Estimates, from a fitted model

# ML-estimated indentation hardness [gigapascals]; ML-estimated Debye temperature [K]; ML-estimated incompressibility [GPa]
CeZrSb = 4.03 217 69
Ta2OC (P63/mmc) = 17.1 409 290
Hf17Ge31 = 5.3 337 120
CrNi3 = 1.97 476 190
Co5SiB2 = 11.6 526 220
Re2La = 5.9 177 160
ScPd0.05Rh0.95Ge = 6.9 379 150
Ce3P2 = 4.13 249 66
Ag0.03Bi0.22Pd0.96Pt0.02S0.02Sb0.8Se0.94 = 3.91 209 90
Ge2CN2O3 = 4.69 328 29
Ti4Mg3CaO12 = 9.9 708 180
VAsSe = 5.7 349 100
MnB6 = 29.8 1155 230
TaCo5 = 5.6 404 220
TlCuTiY3 = 2.69 225 66
LiLuCdS3 = 2.25 252 55
O3Pd = 7.5 368 79
Nd2Ir6B = 7.2 248 220
Y6C5 (C2/m) = 6.1 369 100
Si5S3 = 4.77 385 35
VHfTiZrC5O = 23.5 650 230
PdZn6O8 = 6.9 418 170
TaNbVSbRe = 7.3 279 190
TiPd2 = 3.08 298 170